Within ML-r2SCAN+U, a neutral vacant barium site in BaIr₆O₁₁ (space group Cmcm) (Ba-rich) is found to have an E_f of 6.41 eV.
Within ML-r2SCAN meta-GGA, a neutral K vacancy in KTa6Se8 (space group P-6) (K-rich) is found to have an E_f of 1.13 eV.
A neutral vacant selenium site in BiNaSeTe (space group R-3m) (Se-rich) was studied in ML-r2SCAN meta-GGA, where its E_f equals 2.47 eV.
Within ML-r2SCAN+rVV10, a neutral vacant aluminum site in AlAsIn₂P₂ (space group P1) (Al-rich) is found to have an E_f of 4.85 eV.
Within ML-r2SCAN meta-GGA, a neutral vacant magnesium site in CoMg₂PdRh₂ (space group Ama2) (Mg-rich) is found to have an E_f of 2.75 eV.
Within ML-r2SCAN meta-GGA, a neutral vacant lanthanum site in Ag₄La₃Sn₄ (space group Immm) (La-rich) is found to have an E_f of 3.95 eV.
A neutral vacant oxygen site in AcCs₂O₁₂Pu₃ (space group C2/m) (O-rich) was studied in ML-r2SCAN meta-GGA, where its E_f equals 1.62 eV.
A neutral vacant cadmium site in Cd₅O₆Zn (space group C2/m) (Cd-rich) was studied in ML-r2SCAN meta-GGA, where its E_f equals 4.07 eV.
Within ML-r2SCAN meta-GGA, a neutral vacant nitrogen site in N₆NiV₃ (space group R-3) (N-rich) is found to have an E_f of -0.49 eV.
A neutral vacant silver site in Ag₄Ge₂OS₄Te (space group P2₁2₁2₁) (Ag-rich) was studied in ML-r2SCAN+rVV10, where its E_f equals 0.67 eV.
Within ML-r2SCAN meta-GGA, a neutral vacant aluminum site in AlB₉Ga₂ (space group P4/mmm) (Al-rich) is found to have an E_f of 0.89 eV.
A neutral Al vacancy in Sm3AlC (space group Pm-3m) (Al-rich) was studied in ML-r2SCAN meta-GGA, where its E_f equals 2.51 eV.
Within ML-r2SCAN meta-GGA, a neutral Zn vacancy in Mg3Zr11Zn12CN (space group R3m) (Zn-rich) is found to have an E_f of 1.66 eV.
A neutral Tl vacancy in TlAgZn2Se4 (space group I-42m) (Tl-rich) was studied in ML-r2SCAN meta-GGA, where its E_f equals 2.88 eV.
A neutral vacant sodium site in ordered Na₀.₅Li₂.₅Sn₂ (space group R3m) (Na-rich) was studied in ML-r2SCAN meta-GGA, where its E_f equals 0.87 eV.
A neutral Se vacancy in FeIn2Se4 (space group I-4) (Se-rich) was studied in ML-r2SCAN+rVV10, where its E_f equals 2.41 eV.
Within ML-r2SCAN meta-GGA, a neutral vacant silicon site in Si₇Ta (space group Im-3m) (Si-rich) is found to have an E_f of 1.09 eV.
A neutral vacant selenium site in CuDy₃GeSe₇ (space group P6₃) (Se-rich) was studied in ML-r2SCAN+rVV10, where its E_f equals 1.77 eV.
A neutral Cr vacancy in CrCu4Al8 (space group I4/mmm) (Cr-rich) was studied in ML-r2SCAN meta-GGA, where its E_f equals 0.60 eV.
A neutral W vacancy in WNb4 (space group I4/m) (W-rich) was studied in ML-r2SCAN meta-GGA, where its E_f equals 3.08 eV.
Within ML-r2SCAN meta-GGA, a neutral Mg vacancy in NaMg4Be18GaSi5 (space group I4/mcm) (Mg-rich) is found to have an E_f of 0.84 eV.
Within ML-r2SCAN+rVV10, a neutral vacant tellurium site in La₅Pd₂Te₂ (space group Cmce) (Te-rich) is found to have an E_f of 4.30 eV.
Within ML-r2SCAN meta-GGA, a neutral vacant phosphorus site in Be₄Ge₂Mg₃P₁₄Sn₆ (space group I-4) (P-rich) is found to have an E_f of 1.38 eV.
Within ML-r2SCAN meta-GGA, a neutral vacant aluminum site in AlMgRbS₃ (space group Cmcm) (Al-rich) is found to have an E_f of 5.62 eV.